| compound | symmetry | case | theory | volumetric specific heat at constant volume [MJ/(m³ K)] |
|---|---|---|---|---|
| CdIn2S4 | P-3m1 | at 300 K | ML-r2SCAN+rVV10 | 1.56 |
| Ba2HoInO5 | P2/c, No. 13 | for T = 300 K | ML-r2SCAN+rVV10 | 2.15 |
| RaTi2O5 | Pnma, No. 62 | for T = 300 K | ML-r2SCAN meta-GGA | 2.28 |
| Li2SnTeO6 | P-31c | at 300 K | ML-r2SCAN meta-GGA | 2.83 |
| tin(IV) nitride | P6_3/m, No. 176 | for T = 300 K | ML-r2SCAN meta-GGA | 1.95 |
| BaCaGeSb2 | Cmc2_1, No. 36 | for T = 300 K | ML-r2SCAN+rVV10 | 1.23 |
| GeTh2S5 | C2/c, No. 15 | for T = 300 K | ML-r2SCAN meta-GGA | 1.64 |
| GaTiAsO6 | Pc, No. 7 | for T = 300 K | ML-r2SCAN+rVV10 | 3.02 |